Crystal, Symmetry, Functional, Interband ε2 (0.75 eV)
Y2Ni4Al5, Fmmm, ML-r2SCAN meta-GGA, 48
Ba3Ca7Cu2Si6Pd8, #164, ML-r2SCAN meta-GGA, 23
TiNb6Mo2, #12, ML-r2SCAN meta-GGA, 65
CuAuGa4, #123, ML-r2SCAN meta-GGA, 42
Ni7Ge2Si, I4/mmm, ML-r2SCAN meta-GGA, 55
AuCuIn4, #140, ML-r2SCAN meta-GGA, 75
cubic Laves phase YbRh2, -, ML-r2SCAN meta-GGA, 71
SrNi7Sn2P2, #29, ML-r2SCAN meta-GGA, 47
Ba9ScCoGe7, #62, ML-r2SCAN meta-GGA, 11
HfPtMn, #74, ML-r2SCAN meta-GGA, 44
La2CuGa6Ti, C2/m, ML-r2SCAN meta-GGA, 45
Ca3NiIn3Sn2, #189, ML-r2SCAN meta-GGA, 19
La12AlGe5, Immm, ML-r2SCAN meta-GGA, 46
SrCuSn3, #107, ML-r2SCAN meta-GGA, 35
Ba2CoAu, #38, ML-r2SCAN meta-GGA, 27
Ni2MnSi, #123, ML-r2SCAN meta-GGA, 40
MgNbAgAl, P4mm, ML-r2SCAN meta-GGA, 36
Y2Ir9Ga, #123, ML-r2SCAN meta-GGA, 74
La4IrIn12, #229, ML-r2SCAN meta-GGA, 59
Mg8Zn2NiSn2Pd, #132, ML-r2SCAN meta-GGA, 59
Fe6Cu5Ru5, P4/mmm, ML-r2SCAN meta-GGA, 71
Pt2NiSn, #123, ML-r2SCAN meta-GGA, 34
Lu3As4Si6, #164, ML-r2SCAN meta-GGA, 13
Y2InGa2, #127, ML-r2SCAN meta-GGA, 33
Nb3AlC2, #194, ML-r2SCAN meta-GGA, 29
HgBi2CuS4, #63, ML-r2SCAN+rVV10, 6
N2AuZn3, #65, ML-r2SCAN meta-GGA, 7
MnPd7, Fm-3m, ML-r2SCAN meta-GGA, 51
HfTlCo2Sb2Ir2, #189, ML-r2SCAN meta-GGA, 33
Ba3Zr4Tl2Zn3, P4/mmm, ML-r2SCAN meta-GGA, 35
V3PdN2, #98, ML-r2SCAN meta-GGA, 59
La6AgSn2Te3S3, C2/m, ML-r2SCAN+rVV10, 11